We used a machine-learned model to estimate what the named method would give for every value below; these are not calculations or measurements. Some random noise has been added.

Checked the estimated r2SCAN relaxed adhesion energy (work per area to split the interface, minimized over which surface keeps the impurity) for Ir(001) on ZrSiO4(100) (zircon structure) with a sheet density of 9.3e14 Ti atoms per cm² trapped beneath the film (remark: not checked against measurements) and got 1.3 J/m2.
With estimated r2SCAN+rVV10, the interfacial work of separation (both surfaces relaxed, impurity retained by the one that binds it more strongly) for an overlayer of Au(001) on rock salt-type NaCl(110) with Cl at an areal density of 9.9 nm^-2 at the buried interface (remark: this method failed a lab check: a work of adhesion's change between two substrates) is 0.40 J/m2.
Here the relaxed work of separation (cost per unit area of detaching the film, with the impurity on the more favourable face) for a film of Au(001) on Ru-ended RuSi(111) (caesium chloride structure) with B at 0.18 monolayer coverage at the interface (remark: this method has passed no lab check, and failed one on pairs that react) is given by estimated r2SCAN+rVV10 as about 2.8 J/m².
In estimated r2SCAN, the work of adhesion (energy per area to part the interface into relaxed surfaces, leaving the impurity where the energy is lower) associated with the Ag(111)/TaB(101) (CrB structure) stack with 2.5 H atoms per square nanometre between the layers (remark: not checked against measurements) is 1.9 J/m2.
The short answer is that the estimated r2SCAN+rVV10 interfacial work of separation for a film of TiN(001) on MnP-type NiGe(111) with 1.2e15 B atoms per square centimetre at the interface (remark: this method has passed no lab check, and failed one on pairs that react) is 1.52 J/m².
For Re(0001) on CrB-type VB(111) with H at 10.5 atoms per nm² between them (remark: not checked against measurements), we find the estimated r2SCAN work of separation to be 3.3 J/m².
Estimated r2SCAN predicts the relaxed separation energy per unit area for Bi(0001) bonded to B-ended CuAl2-type W2B(001) with 2.4e14 B atoms per square centimetre in between (remark: not checked against measurements) to be about 0.80 J/m².
The estimated r2SCAN result for the work of separation of the Pt(111)/ZrO2(210) (polar orthorhombic hafnia structure) stack with B at 1 monolayer coverage between the layers (remark: not checked against measurements) is 1.78 J/m².
Applied to Pb(111)/AlPO4(10-12) (berlinite structure) with Cl at a coverage of 1/2 ML between film and substrate (remark: not checked against measurements), estimated r2SCAN gives the impurity-modified work of separation as 0.3 J/m².
For the work of adhesion (energy per area to part the interface into relaxed surfaces, leaving the impurity where the energy is lower) of Ru(0001) on LiTaO3(10-10) (lithium niobate structure) with C at an areal density of 13.5 nm^-2 between them (remark: not checked against measurements), estimated r2SCAN yields 0.99 J/m².
The film-substrate work of separation (including relaxation, with the impurity remaining on the surface where it is more stable) for an interface holding Mg impurities at 3.5e14 cm⁻² between Pd(001) and InTaO4(-111) (wolframite structure) (remark: this method failed a lab check: a work of adhesion's change between two substrates), according to estimated r2SCAN+rVV10, is 1.71 J/m².
The estimated r2SCAN+rVV10 value of the relaxed work of separation (cost per unit area of detaching the film, with the impurity on the more favourable face) for a film of In(101) on N-ended tungsten carbide-type TaN(0001) with O at an areal density of 9.0 nm^-2 at the interface (remark: this method has passed no lab check, and failed one on pairs that react) is about 1.9 J/m².
Applied to an interface holding 2.0 atoms/nm² of C between Sr(111) and N-ended Ta2N(-12-11) (ε-Fe2N structure) (remark: not checked against measurements), estimated r2SCAN gives the relaxed work of separation (cost per unit area of detaching the film, with the impurity on the more favourable face) as about 1.78 J/m².
